Estimated by a model fitted to DFT

1. tetragonal ZrH$_{2}$(101)/hexagonal Sr(0001): ML-estimated r2SCAN+rVV10 work per unit area to separate the interface into two free surfaces 1.2 J/m²
2. orthorhombic Y$_{3}$Ge$_{5}$(010)/orthorhombic BaPdS$_{2}$(010): ML-estimated r2SCAN+rVV10 (remark: this method failed a lab check: work of separation) work per unit area to separate the interface into two free surfaces 1.3 J/m²
3. orthorhombic IrGe(001)/orthorhombic SiS$_{2}$(110): ML-estimated r2SCAN+rVV10 (remark: this method failed a lab check: work of separation) work per unit area to separate the interface into two free surfaces 0.4 J/m²
4. hexagonal La(0001)/cubic MgSe$_{2}$(100): ML-estimated r2SCAN+rVV10 (remark: this method failed a lab check: work of separation) work per unit area to separate the interface into two free surfaces 3.6 J/m²
5. R-3m SrCN2(11-20) on Pnnm RuAs2(010): ML-estimated r2SCAN+rVV10 work per unit area to separate the interface into two free surfaces 0.8 J/m²
6. orthorhombic CoB(210)/cubic YSe(100): ML-estimated r2SCAN+rVV10 work per unit area to separate the interface into two free surfaces 2.4 J/m²
7. CuZn(110) bonded to CaWO$_{4}$(001): ML-estimated r2SCAN+rVV10 (remark: this method failed a lab check: a work of adhesion's change between two substrates) reversible work per unit area to separate the interface into two free surfaces 0.4 J/m²
8. trigonal SiTe$_{2}$(10$\bar{1}$0)/orthorhombic RuSb$_{2}$(010): ML-estimated r2SCAN+rVV10 (remark: this method failed a lab check: work of separation) work per unit area to separate the interface into two free surfaces 0.9 J/m²
9. antiperovskite Ti$_{3}$AlN(100)/hexagonal WC(10$\bar{1}$1): ML-estimated r2SCAN+rVV10 work per unit area to separate the interface into two free surfaces 4.1 J/m²
10. hexagonal SrAg$_{5}$(11$\bar{2}$1)/hcp Os(0001): ML-estimated r2SCAN+rVV10 work per unit area to separate the interface into two free surfaces 2.9 J/m²
11. bcc K(110)/orthorhombic MoO$_{3}$(100): ML-estimated r2SCAN+rVV10 (remark: this method failed a lab check: work of separation) work per unit area to separate the interface into two free surfaces 2.6 J/m²
12. CoAl(110) bonded to BaO(001): ML-estimated r2SCAN+rVV10 (remark: this method failed a lab check: a work of adhesion's change between two substrates) reversible work per unit area to separate the interface into two free surfaces 0.7 J/m²
13. orthorhombic TlF(100)/orthorhombic KAuO$_{2}$(011): ML-estimated r2SCAN+rVV10 work per unit area to separate the interface into two free surfaces 0.3 J/m²
14. monoclinic NbSe$_{3}$(10$\bar{1}$)/bcc V(110): ML-estimated r2SCAN+rVV10 work per unit area to separate the interface into two free surfaces 2.6 J/m²
15. rhombohedral LaAlO$_{3}$(10$\bar{1}$4)/cubic SrO(100): ML-estimated r2SCAN+rVV10 work per unit area to separate the interface into two free surfaces 0.9 J/m²
16. hexagonal CdSe(11$\bar{2}$0)/CdSb-type ZnAs(100): ML-estimated r2SCAN+rVV10 work per unit area to separate the interface into two free surfaces 0.6 J/m²